# Predictions of a model fitted to DFT for real and hypothetical materials (not simulated directly)

Compound & Symmetry & System & Functional & Result \\
\hline
GaSc₂Te & No. 194 & (101̄0) face & ML-RPBE & DFT (RPBE) adsorption energy for H* -0.37 eV \\
Sn₃MoDy₂ & No. 166 & (101̄1) face & ML-RPBE & E_ads of CO (RPBE) -1.77 eV \\
ordered Si₁.₅Ge₀.₅C & No. 227 & (111) face & an ML model of the study of adsorption in HSE06+D4 (starting from r²SCAN's structures) & adsorption energy ΔE_O calculated with HSE06+D4 -1.20 eV \\
Fe6Zn2Ag & C2/m & (010) surface & ML-RPBE & DFT (RPBE) adsorption energy for O* -0.45 eV \\
ZnFe₉Ge₂ & No. 123 & (102) face & an ML model of the study of adsorption in HSE06 (starting from r²SCAN's structures) & E_ads of COOH (HSE06) -1.46 eV \\
Ir₃Cu₂Ga₃Al₃ & No. 2 & (011) face & ML-r2SCAN & r²SCAN adsorption energy of OH -1.20 eV \\
PbPt₆Sc & No. 123 & (100) face & an ML model of the study of adsorption in HSE06 (starting from r²SCAN's structures) & E_ads of CO (HSE06) -2.01 eV \\
Pt3CuAl4 & P4/mmm & (101) surface & ML-r2SCAN & r²SCAN adsorption energy of CH₃ 0.37 eV \\
Au₂Pd₅Sb & No. 139 & (101) face & ML-r2SCAN & DFT-r2SCAN adsorption energy of atomic hydrogen -0.48 eV \\
Ga₂ReSi & No. 86 & (110) face & ML-RPBE & E_ads of CO (RPBE) -1.47 eV \\
Mn₅Se₄ & No. 87 & (001) face & ML-RPBE & E_ads of OH (RPBE) 0.27 eV \\
Ir₄TiMg₃ & No. 123 & (112) face & ML-RPBE & DFT (RPBE) adsorption energy for N* -0.92 eV \\
SnInSr & No. 194 & (101̄4) face & ML-RPBE & E_ads of OH (RPBE) -1.01 eV \\
ScMnCo2Si2 & P21/m & (001) surface & an ML model of the study of adsorption in HSE06 (starting from r²SCAN's structures) & DFT-HSE06 adsorption energy of atomic hydrogen -0.86 eV \\
GaPd₃ & No. 221 & (111) face & ML-RPBE & E_ads of OH (RPBE) 0.57 eV \\
In₂Au₂Sr & No. 129 & (101) face & an ML model of the study of adsorption in HSE06 (starting from r²SCAN's structures) & E_ads of CO (HSE06) -0.56 eV \\
MgSi2 & Fm-3m & (111) surface & ML-r2SCAN & DFT-r2SCAN adsorption energy of atomic hydrogen -0.26 eV \\
YTaO₄ (yttrium orthotantalate) & No. 13 & (010) face & ML-r2SCAN & r²SCAN adsorption energy of NH₃ -1.02 eV \\
Ba2Mg7Sc2NiSeS11 & R3m & (11-20) surface & an ML model of the study of adsorption in HSE06+D4 (starting from r²SCAN's structures) & adsorption energy ΔE_H calculated with HSE06+D4 -0.67 eV \\
PdAl₄Mg₁₆Ba₈ & No. 93 & (101) face & ML-RPBE & DFT (RPBE) adsorption energy for H* -0.49 eV \\
In₂ZnSb₂Te₄ & No. 160 & (112̄0) face & ML-RPBE & DFT (RPBE) adsorption energy for O* 0.86 eV \\
SnGa₃Sc₄ & No. 115 & (100) face & ML-RPBE & DFT (RPBE) adsorption energy for O* -2.69 eV \\
Sn₃PtSc₃ & No. 12 & (021) face & ML-r2SCAN & DFT-r2SCAN adsorption energy of atomic oxygen -2.16 eV \\
PdLa₅Ge₂ & No. 55 & (100) face & ML-RPBE & DFT (RPBE) adsorption energy for N* -2.29 eV \\
MgSnO₃ (magnesium metastannate) & No. 12 & (100) face & an ML model of the study of adsorption in HSE06+D4 (starting from r²SCAN's structures) & HSE06-D4 adsorption energy of CO -0.19 eV \\
ZnPtZr & No. 190 & (112̄2) face & ML-r2SCAN & DFT-r2SCAN adsorption energy of atomic sulfur -2.80 eV \\
Sn₃NiSc & No. 65 & (131) face & ML-RPBE & DFT (RPBE) adsorption energy for O* -1.07 eV \\
FeCo & No. 166 & (0001) face & ML-RPBE & E_ads of CH₃ (RPBE) 0.67 eV \\
Ir₅Sn₁₁O₃₂ & No. 25 & (001) face & ML-RPBE & DFT (RPBE) adsorption energy for Cl* 0.51 eV \\
La4FeZn & C2/c & (100) surface & an ML model of the study of adsorption in HSE06 (starting from r²SCAN+rVV10's structures) & DFT-HSE06 adsorption energy of atomic sulfur -3.53 eV \\
ThHf₄N₅ & No. 87 & (310) face & an ML model of the study of adsorption in HSE06+D4 (starting from r²SCAN's structures) & HSE06-D4 adsorption energy of H₂O -0.95 eV \\
HfSiAs & No. 129 & (102) face & ML-r2SCAN & DFT-r2SCAN adsorption energy of atomic oxygen -1.73 eV \\